Estimated by a model fitted to DFT

At the ML-estimated r²SCAN+rVV10 level, InGaAs2 (100) (P-4m2) [zincblende (110)] grown on Sr3GeO (100) (Pnma) shows an interfacial work of separation of 1.17 J m-2.
According to ML-estimated r²SCAN+rVV10, CoSi (110) (P2_13) grown on Cu2GeS3 (010) (Cc) (remark: this method failed a lab check: work of separation) has an interfacial work of separation of 1.36 J m-2.
According to ML-estimated r²SCAN+rVV10, the Al3Sc (111)/LaGaO3 (120) interface (remark: this method failed a lab check: a work of adhesion's change between two substrates) has an interfacial work of separation of 1.57 J m-2.
According to ML-estimated r²SCAN+rVV10, Ba3SnO (110) (Pm-3m) grown on SnO (001) (P4/nmm) (remark: this method failed a lab check: work of separation) has an interfacial work of separation of 0.47 J m-2.
At the ML-estimated r²SCAN+rVV10 level, Fd-3m SrPd2(111) on Fm-3m MgO(100) (remark: this method failed a lab check: work of separation) shows an interfacial work of separation of 0.68 J m-2.
According to ML-estimated r²SCAN+rVV10, LaRh (010) (Cmcm) grown on CuInSe2 (110) (I-42d) (remark: this method failed a lab check: work of separation) has an interfacial work of separation of 1.37 J m-2.
At the ML-estimated r²SCAN+rVV10 level, AuSn (10-10) (P6_3/mmc) grown on Cu2ZnSnS4 (100) (I-4) (remark: this method failed a lab check: work of separation) shows an interfacial work of separation of 0.95 J m-2.
At the ML-estimated r²SCAN+rVV10 level, Ca3SnO (110) (Pm-3m) grown on CsICl2 (01-12) (R-3m) shows an interfacial work of separation of 1.92 J m-2.